Machine-learning estimates, not calculations

{"compound": "rhombohedral LaAlO3", "system": "complex of Br in place of one O atom and a missing La atom", "method": "ML-predicted HSE06", "equilibrium binding energy at mid-gap [eV]": 1.44}
{"compound": "beta-Ga2O3", "system": "Al-on-Ga substitution with a single La atom replacing Ga as its nearest neighbour", "method": "ML-estimated HSE06", "complex binding energy, Al_Ga(0) + La_Ga(0) → Al_Ga–La_Ga(0) [eV]": 0.06}
{"compound": "hafnon, HfSiO4", "system": "La_Hf-Lu_Si pair", "method": "estimated HSE06", "binding energy (positive if they attract) (between neutral defects) [eV]": 0.59}
{"compound": "2H-MoS2", "system": "1NN complex of Te occupying one S site with In occupying one Mo site", "method": "ML-predicted HSE06", "remark": "shallow levels aren't counted", "transition level above valence band (-1/-2) [eV]": 0.53}
{"compound": "silicon", "system": "fluorine interstitial paired with interstitial sodium", "method": "ML-HSE06", "pair binding energy (F_i(-1) + Na_i(+1) → F_i–Na_i(0)) [eV]": 0.82}
{"compound": "litharge-type SnO", "system": "interstitial Zr carrying total charge +2", "method": "ML-estimated r2SCAN", "energy barrier for diffusion (excluding formation) [eV]": 1.13}
{"compound": "In0.5Ga0.5As, with In and Ga in alternate (001) planes (the real alloy is mostly random)", "system": "first-neighbour pair formed by an interstitial C atom and one Lu atom in place of a host In atom", "method": "ML-predicted HSE06", "remark": "shallow levels aren't counted", "ε(+1/0) above the valence band maximum [eV]": 0.23}
{"compound": "zinc-blende ZnS", "space_group": "F-43m", "system": "complex of Mg replacing a Zn atom and the Zn vacancy", "method": "estimated HSE06", "remark": "shallow levels aren't counted", "E_C − ε(0/-2) [eV]": 2.37}